1. Al1 K1 Li8 O11 Si1 (space group Imma, orthorhombic): ML-r²SCAN K_0 85 GPa
2. Fe1 Ga1 Mn2 (space group P4/mmm, tetragonal), (111) surface: ML-BEEF-vdW, on RPBE's structures BEEF-vdW hydrogen adsorption energy E_ads -0.70 eV
3. Mo3 Te4 (space group C2/m, monoclinic): ML-r²SCAN formation energy from the elements -0.16 eV atom⁻¹
4. aluminum nitride (AlN) (space group P63mc, hexagonal), Si-for-N substitution: ML-HSE06 (remark: further charges may be stable) (0/+) CTL above the VBM 2.21 eV
5. Cu1 Ga10 La2 (space group I4/mmm, tetragonal), (100) surface: ML-r²SCAN surface energy γ 0.77 J m-2
6. melt-quenched amorphous As–P–S (10 at.% As, 43 at.% P and 47 at.% S): ML-r²SCAN+rVV10 (remark: a learned potential made the glass) dens. 2.47 g/cm3
7. boron phosphate (BPO4) (space group I-4, tetragonal), interstitial O: ML-r²SCAN with HSE06 band edges (remark: further charges may be stable) (0/+) CTL above the VBM 1.71 eV
8. Cr1 Mg1 Mn1 Nb1 (space group F-43m, cubic): ML-r²SCAN plasma frequency 2.74 eV
9. IrGa/AlGaAs2(001) contact: ML-r²SCAN specific interfacial energy 0.73 J m-2
10. amorphous Hf78Al15Ge7 oxynitride with 5% N: ML-r²SCAN with HSE06's shift (remark: a learned potential made the glass; this method failed a lab check) estimated E_g (Tauc) 4.79 eV
11. melt-quenched amorphous SiBTiYOx (Si:B:Ti:Y = 61:25:10:4): ML-r²SCAN with HSE06's shift (remark: a learned potential made the glass; this method failed a lab check) estimated E_g (Tauc) 4.98 eV
12. stack of two Mn(OH)2 monolayers: ML-r²SCAN+rVV10 (remark: this method failed a lab check) energy per unit area required to separate the layers 0.568 J m-2
13. HgCdS (68.75% Hg)/In0.875Al0.125As0.3125P0.6875 heterojunction on a (001) InP substrate: ML-HSE06 + SOC (remark: this method failed a lab check) conduction band step from Hg0.6875Cd0.3125S to In0.875Al0.125As0.3125P0.6875 0.86 eV
14. δ-NbN(100)/cubic CeO2(111): ML-r²SCAN+rVV10 with HSE06 band edges (remark: this method failed a lab check) E_c − E_F at the interface 0.76 eV
15. monoclinic SrGeO3(100)/orthorhombic Zn2SnO4(001) [spinel (100)] stack: ML-r²SCAN+rVV10 (remark: this method failed a lab check) work per unit area to separate the interface into two free surfaces 1.22 J m-2
16. HfW deposited on a-HfO2, interfacial oxygen 4.5 nm⁻²: ML-r²SCAN (remark: a learned potential made the glass) unrelaxed W_ad 3.72 J m-2
17. melt-quenched amorphous Ga–Ge–As–Sb (32 at.% Ga, 40 at.% Ge, 19 at.% As and 9 at.% Sb): ML-r²SCAN+rVV10 (remark: a learned potential made the glass) modulus of elasticity 67 GPa
18. olivine-type Mg2GeS4, S vacancy defect: ML-r²SCAN with HSE06 band edges (remark: further charges may be stable) (0/+) CTL above the VBM 1.17 eV
19. (Ga,La)O_x-inserted amorphous SiO2/HfO2 (inserted cations: 50% Ga, 50% La): ML-r²SCAN (remark: a learned potential made the glass; this method failed a lab check; the HfO2 is largely crystalline) ΔV_th -0.357 V
20. Mo(110) on a ReB2(11−20) (rhenium diboride structure) substrate: ML-r²SCAN+rVV10 (remark: this method failed a lab check) reversible work per unit area to separate the interface into two free surfaces 5.67 J m-2
21. Cu3ZnF8 (space group P1): ML-r²SCAN+U+rVV10 K_0 47.1 GPa
22. MoSi2-type TaNi2(110)/trigonal Hf2N2S(0001): ML-r²SCAN+rVV10 with HSE06 band edges (remark: this method failed a lab check) E_c − E_F at the interface 0.08 eV
23. Ga3Zr deposited on a-SiO2: ML-r²SCAN (remark: a learned potential made the glass; this method failed a lab check) WF_eff 4.26 eV
24. CuZnF4 (space group C2/c), (310) surface, from the bulk band edges: ML-r²SCAN valence band maximum below the vacuum level 8.01 eV